Estimated by a model fitted to DFT

ML-estimated HSE06 predicts that the (Sb_C + Nᵢ) complex in 4H-SiC (remark: shallow levels aren't counted) has a (+2/+1) defect level above the top of the valence band of 0.82 eV.
ML-estimated HSE06 gives the (Li_Ga + Nᵢ) complex in GaAs (remark: shallow levels aren't counted) a (+1/0) defect level above the top of the valence band of 0.09 eV.
surrogate HSE06 predicts that the (Ag_Si + Clᵢ) complex in Si (remark: shallow levels aren't counted) has a (0/-1) defect level above the top of the valence band of 0.9 eV.
ML-predicted HSE06 gives the (B_Si + Cu_Si) complex in sinoite (Si₂N₂O) (remark: shallow levels aren't counted) a (-3/-4) defect level above the top of the valence band of 4.63 eV.
ML-predicted HSE06 gives the (Ga_Mo + P_S) complex in 2H-MoS₂ (P6₃/mmc, hexagonal) (remark: shallow levels aren't counted) a (-2/-3) defect level above the top of the valence band of 1.08 eV.
estimated HSE06 gives the (Re_Si + Zn_Si) complex in low quartz (SiO₂) (remark: shallow levels aren't counted) a (+2/+1) defect level above the top of the valence band of 1.03 eV.
ML-estimated HSE06 gives the (Ga_Zn + Cᵢ) complex in ZnO (remark: shallow levels aren't counted) a (+2/+1) defect level above the top of the valence band of 1.14 eV.
ML-predicted HSE06 gives a Ta atom occupying a Hf lattice site neighboring an interstitial vanadium atom in monoclinic HfO₂ (P2₁/c, monoclinic) (remark: shallow levels aren't counted) a (0/-1) defect level above the top of the valence band of 4.84 eV.
estimated HSE06 gives a vacancy of Ge next to interstitial Cr in zinc-blende SiGe (F-43m) (an ordered alloy) (remark: shallow levels aren't counted) a (+1/0) defect level above the top of the valence band of 0.01 eV.
surrogate HSE06 gives the (C_Ti + Hf_Ti) complex in anatase TiO₂ (I4₁/amd, tetragonal) (remark: shallow levels aren't counted) a (+1/0) defect level above the top of the valence band of 0.77 eV.
estimated HSE06 predicts that As on O's site next to a vacancy of Al in theta-Al2O3 (C2/m) (remark: shallow levels aren't counted) has a (0/-1) defect level above the top of the valence band of 3.03 eV.
ML-estimated HSE06 predicts that Cu on Ga's site next to Li on Ga's site in wurtzite GaN (P63mc) (remark: shallow levels aren't counted) has a (-3/-4) defect level above the top of the valence band of 3.01 eV.
ML-predicted HSE06 predicts that the (Ge_Ga + Kᵢ) complex in β-Ga₂O₃ (C2/m, monoclinic) (remark: shallow levels aren't counted) has a (+2/0) defect level above the top of the valence band of 4.09 eV.
ML-predicted HSE06 gives Se on O's site next to Ti on Ge's site in α-quartz GeO2 (P3121) (remark: shallow levels aren't counted) a (+4/+3) defect level above the top of the valence band of 0.19 eV.
surrogate HSE06 gives the (Nb_Zr + Sb_Zr) complex in m-ZrO₂ (remark: shallow levels aren't counted) a (+2/0) defect level above the top of the valence band of 3.38 eV.
estimated HSE06 predicts that the (Lu_Al + Zn_La) complex in rhombohedral LaAlO₃ (R-3c, rhombohedral) (remark: shallow levels aren't counted) has a (+2/+1) defect level above the top of the valence band of 0.15 eV.
ML-HSE06 predicts that B on Al's site next to interstitial Ni in wurtzite AlN (P63mc) (remark: shallow levels aren't counted) has a (-1/-2) defect level above the top of the valence band of 5.59 eV.
ML-HSE06 predicts that the (C_Mg + Beᵢ) complex in MgO (remark: shallow levels aren't counted) has a (+4/+2) defect level above the top of the valence band of 2.98 eV.
estimated HSE06 gives C on Hf's site next to W on Hf's site in HfZrO4 (Pc) (an ordered alloy) (remark: shallow levels aren't counted) a (-5/-6) defect level above the top of the valence band of 5.37 eV.
ML-predicted HSE06 predicts that Al on Sr's site next to interstitial Cr in tetragonal SrTiO3 (I4/mcm) (remark: shallow levels aren't counted) has a (+2/+1) defect level above the top of the valence band of 3 eV.
ML-predicted HSE06 gives a substitutional vanadium dopant neighboring a C interstitial in cubic C (Fd-3m, cubic) (remark: shallow levels aren't counted) a (+2/+1) defect level above the top of the valence band of 0.56 eV.
surrogate HSE06 gives the (As_O + Sn_Ce) complex in cubic CeO₂ (remark: shallow levels aren't counted) a (+3/+1) defect level above the top of the valence band of 1.85 eV.
ML-estimated HSE06 predicts that the (Fᵢ + Kᵢ) complex in cubic Sc₂O₃ (Ia-3, cubic) (remark: shallow levels aren't counted) has a (+1/0) defect level above the top of the valence band of 1.01 eV.
ML-estimated HSE06 gives Hf on Cd's site next to Nb on Cd's site in zinc-blende CdTe (F-43m) (remark: shallow levels aren't counted) a (+3/+2) defect level above the top of the valence band of 0.84 eV.
ML-estimated HSE06 gives Ti on La's site next to a vacancy of O in hexagonal La2O3 (P-3m1) (remark: shallow levels aren't counted) a (-1/-3) defect level above the top of the valence band of 4.91 eV.
ML-HSE06 gives the (Hf_Sn + Sr_Sn) complex in rutile SnO₂ (P4₂/mnm, tetragonal) (remark: shallow levels aren't counted) a (-1/-2) defect level above the top of the valence band of 1.39 eV.
ML-HSE06 gives the (Ga_F + Fᵢ) complex in alpha-CaF₂ (remark: shallow levels aren't counted) a (+1/-1) defect level above the top of the valence band of 5.4 eV.
surrogate HSE06 gives I on N's site next to Mg on B's site in h-BN (P63/mmc) (remark: shallow levels aren't counted) a (+1/0) defect level above the top of the valence band of 4.62 eV.
surrogate HSE06 predicts that the (B_Si + Ni_Hf) complex in hafnon (HfSiO₄) (remark: shallow levels aren't counted) has a (+1/0) defect level above the top of the valence band of 0.68 eV.
ML-predicted HSE06 gives the (In_W + Nᵢ) complex in 2H-WSe₂ (remark: shallow levels aren't counted) a (+1/0) defect level above the top of the valence band of 0.15 eV.
surrogate HSE06 gives Al on In's site next to Ba on In's site in bixbyite In2O3 (Ia-3) (remark: shallow levels aren't counted) a (0/-1) defect level above the top of the valence band of 1.13 eV.
ML-estimated HSE06 gives the (Si_B + Crᵢ) complex in cubic BAs (remark: shallow levels aren't counted) a (+1/0) defect level above the top of the valence band of 1.82 eV.